Estimates from a network trained on simulations for real and hypothetical materials

an ML model of a dielectric-dependent hybrid+SOC run on Sr0.5Pb0.5TiO3/PbTiO3 on Ba0.5Pb0.5SnO3(001) (remark: this method failed a lab check) finished: valence band step from PbTiO3 to Sr0.5Pb0.5TiO3 = -0.15 eV
an ML model of a dielectric-dependent hybrid+SOC run on junction between BaHf0.75Ti0.25O3 and BaSnO3 on a (001) Sr0.5Ca0.5SnO3 substrate (remark: this method failed a lab check) finished: valence band step from BaSnO3 to BaHf0.75Ti0.25O3 = 0.37 eV